Estimated by a model fitted to DFT

Im-3m W(100) on P4/mbm Hf3Si2(100); surrogate r²SCAN+rVV10; work of separation (WoS) 5.12 J/m^2
hexagonal molybdenum monocarbide (10-10)/tetragonal Cr5B3 (101) stack; surrogate r²SCAN+rVV10; work of separation (WoS) 6.34 J/m^2
Pm-3m ZrIr3(111) on C2/c Pd5B2(100); surrogate r²SCAN+rVV10; work of separation (WoS) 4.28 J/m^2
Cmce Ga(001) on Fm-3m Au(111); surrogate r²SCAN+rVV10; work of separation (WoS) 1.77 J/m^2
tetragonal Ba2Nb5O9 (001)/cubic strontium sulfide (100) stack; surrogate r²SCAN+rVV10 (remark: this method failed a lab check: work of separation); work of separation (WoS) 1.81 J/m^2
orthorhombic calcium bromide (010)/hexagonal BaAgP (10-10) stack; surrogate r²SCAN+rVV10; work of separation (WoS) 0.42 J/m^2
Fd-3m YIr2(110) on Fm-3m Li2Se(110); surrogate r²SCAN+rVV10 (remark: this method failed a lab check: work of separation); work of separation (WoS) 1.57 J/m^2
orthorhombic Pd3Te2 (110)/hexagonal cadmium sulfide (10-10) stack; surrogate r²SCAN+rVV10 (remark: this method failed a lab check: work of separation); work of separation (WoS) 0.78 J/m^2
Pnma HfSi(001) on Fd-3m YRh2(110); surrogate r²SCAN+rVV10; work of separation (WoS) 3.57 J/m^2
cubic lanthanum dihydride (110)/hexagonal molybdenum monocarbide (10-10) stack; surrogate r²SCAN+rVV10; work of separation (WoS) 2.26 J/m^2
Fd-3m YNi2(110) on Pm-3m NbO(110); surrogate r²SCAN+rVV10; work of separation (WoS) 2.66 J/m^2
cubic tantalum carbide (100)/tetragonal NbRu (110) stack; surrogate r²SCAN+rVV10; work of separation (WoS) 3.62 J/m^2